* Ge6AuSb2 (No. 189): ML-r2SCAN meta-GGA estimated energy gap including spin-orbit interaction 0.00 eV
* AuNbZr2 (No. 123): ML-r2SCAN meta-GGA reflectivity (633 nm) 57.5 %
* CrCa2N3 (No. 36): ML-HSE06 hybrid DFT optical birefringence 0.298
* Hf3Ta9Cu9S11O22 (P4mm): ML-r2SCAN+U m*_DOS (electrons) 2.31 m₀
* MoLu2O5 (No. 9): ML-r2SCAN meta-GGA volume magnetization μ0M 0.026 T
* Bi12Fe4Y (No. 204): ML-r2SCAN meta-GGA elastic modulus c11 115 GPa
* Pa3Co7In2 (R-3m): ML-r2SCAN meta-GGA cohesive energy 4.85 eV/atom
* a-Si34As9Se57 (at.%): ML-r2SCAN+rVV10 (remark: a learned potential made the glass) mean bond distance 2.313 angstrom
* Al3CuTe2AsPd (No. 1), point defect N_Te, in the growth environment that most promotes this defect: ML-r2SCAN+rVV10 with HSE06 band edges (remark: further charges may be stable) defect formation energy at the valence band maximum (q = -1) 3.62 eV
* Cr7GaCuAu7I8O8 (P21): ML-r2SCAN meta-GGA bulk modulus B 34 GPa
* K2LiGaAs2 (P312): ML-r2SCAN meta-GGA Poisson coefficient 0.221
* Zn3RhZr4 (No. 123): ML-r2SCAN meta-GGA ρ × λ (worst axis) 34.7 ×10⁻¹⁶ Ω m²
* Sb17S27 (No. 1): ML-r2SCAN+rVV10 average interband ε₂ between 800 and 2500 nm 5.3
* CrIn5CoRe2O20 (P-1), at 300 K: ML-r2SCAN+U+rVV10 lattice thermal conductivity including grain-boundary scattering (100 nm grains) 2.20 W m⁻¹ K⁻¹
* NiAu2As2 (P2/m): ML-r2SCAN+rVV10 min. plasma freq. 3.93 eV
* In3ZrBa2 (No. 123): ML-r2SCAN meta-GGA Debye temperature θD 187 K